Machine-learning estimates for real and hypothetical materials.

Zr5Zn6 (Immm) by ML-r2SCAN meta-GGA → predicted VBM–CBM gap 0.00 eV